ML-r2SCAN+rVV10 gives Fm-3m Mg2Ge(111) on I4/mmm Ca2ZnN2(001) (remark: this method failed a lab check) a work of separation per unit area of 1.0 J/m^2. ML-r2SCAN+rVV10 predicts that Ga₄GeO₈(001) [C2/m] with a TiAlN₂(001) [P4/mmm] [rock salt (100)] overlayer (remark: this method failed a lab check) has a work of separation per unit area of 2.5 J/m^2. ML-r2SCAN+rVV10 predicts that titanium monosilicide (110) [Pnma] with a gallium antimonide (110) [F-43m] overlayer (remark: this method failed a lab check) has a work of separation per unit area of 1.4 J/m^2. ML-r2SCAN+rVV10 predicts that scandium digermanide (010) [Cmcm] with a lithium(110) [Im-3m] overlayer (remark: this method failed a lab check) has a work of separation per unit area of 2.6 J/m^2. ML-r2SCAN+rVV10 gives Sr₂ZnN₂(001) [I4/mmm] with a gold(100) [Fm-3m] overlayer (remark: this method failed a lab check) a work of separation per unit area of 1.2 J/m^2. ML-r2SCAN+rVV10 gives alumina(0001) [R-3c] with a manganese dioxide (101) [P4₂/mnm] overlayer (remark: this method failed a lab check) a work of separation per unit area of 1.2 J/m^2. ML-r2SCAN+rVV10 gives rubidium calcium fluoride (100) [Pm-3m] with a thorium oxytelluride (001) [P4/nmm] overlayer (remark: this method failed a lab check) a work of separation per unit area of 0.3 J/m^2. ML-r2SCAN+rVV10 gives Fm-3m Cu(110) on F-43m InP(100) (remark: this method failed a lab check) a work of separation per unit area of 2.3 J/m^2. ML-r2SCAN+rVV10 gives scandium diboride (10-11) [P6/mmm] with a HgCdTe₂(100) [P-4m2] [zincblende (110)] overlayer (remark: this method failed a lab check) a work of separation per unit area of 1.3 J/m^2. ML-r2SCAN+rVV10 predicts that disilicon dinitride oxide (100) [Cmc2₁] with a Cr₅B₃(101) [I4/mcm] overlayer (remark: this method failed a lab check) has a work of separation per unit area of 3.4 J/m^2. ML-r2SCAN+rVV10 gives palladium monotelluride (10-10) [P6₃/mmc] with a lead titanate (110) [Pm-3m] overlayer (remark: this method failed a lab check) a work of separation per unit area of 0.5 J/m^2. ML-r2SCAN+rVV10 gives Pt₂B(0001) [P6₃/mmc] with a bismuth oxysulfide (110) [Pnnm] overlayer (remark: this method failed a lab check) a work of separation per unit area of 1.4 J/m^2. ML-r2SCAN+rVV10 gives titanium disulfide (0001) [P-3m1] with a bismuth oxychloride (001) [P4/nmm] overlayer (remark: this method failed a lab check) a work of separation per unit area of 0.2 J/m^2. ML-r2SCAN+rVV10 gives aluminum arsenide (110) [F-43m] with a titanium nitride (100) [Fm-3m] overlayer (remark: this method failed a lab check) a work of separation per unit area of 0.7 J/m^2. ML-r2SCAN+rVV10 predicts that thorium oxyselenide (001) [P4/nmm] with a potassium lutetium sulfide (0001) [R-3m] overlayer (remark: this method failed a lab check) has a work of separation per unit area of 0.3 J/m^2. ML-r2SCAN+rVV10 gives potassium chloride (100) [Fm-3m] with a tantalum hemicarbide (0001) [P-3m1] overlayer (remark: this method failed a lab check) a work of separation per unit area of 0.5 J/m^2.